Estimates, from a fitted model

For each compound: ML-estimated Debye temperature [K]; ML-estimated bulk modulus [GPa]; ML-estimated volume per atom [Å³]; ML-estimated total thermal conductivity [W/(m K)]
Ag0.08Se4Cu2.92Sb is 235 62 23 2.3
HfNi2Pb is 216 142 15.7 12
La3OSb5 is 213 63 28 7.4
Na3NbS4 (Pnma) is 238 23.9 23 1.2
Ti3Rh is 254 146 15.7 10
C2FeTb is 471 166 12.4 7.7
ScNbTiVZr is 251 94 19.3 14
Fe2CuO3 is 433 147 11.0 6.3
YGe2Ru is 306 121 18.3 7.3
Si2Pd is 353 139 15.4 29
CrNi2Ge2H6C6 is 349 37.2 11.3 5.5
BIO (P4/nmm) is 177 13.2 24 4.9
Al2GaH10N is 320 10.8 12.0 2.9
Ba3Mn2TeS9 is 228 39.1 26 0.78
BaNi2 (Fd-3m) is 184 67 18.9 13
SmCu2B2 is 423 135 13.1 28
NdAlSb2 is 248 66 27 14
Sm4SeO2 is 271 89 21 4.6
Re7Sc3 (I-43m) is 270 240 16.9 17
LaPTe is 253 60 27 1.6
Tl(PtSe)2 is 151 49.7 22 10
Ti3GeSi2 is 589 142 15.2 11
Pd0.88Mn0.12 is 283 175 14.8 45
TlP2 is 190 32.9 23 1.9
Ni7Nb3 is 404 206 12.8 42
V3O2 is 561 212 10.2 12
Zn4Ni7As6 is 283 117 14.1 16
Ba2SrGa2P4 (C2/m) is 285 48.2 26 1.3
NaHO2 is 414 32.1 10.7 2.3
AsAu2 is 166 109 18.6 22
Ta3Tl is 197 171 18.6 11
Tm2Ti4Al3CoSi3 is 451 119 16.7 6.2